Rough figures, taken from calculations and perturbed at random

approximate HSE06 gives substitutional Nb on the Hf site immediately neighbouring one Ca atom in place of a host Hf atom in monoclinic HfO2 (remark: the host may rearrange around Ca_Hf–Nb_Hf(+1); the host may rearrange around Ca_Hf(0)) an energy lowering upon pairing, Ca_Hf(0) + Nb_Hf(+1) → Ca_Hf–Nb_Hf(+1) of 0.49 eV.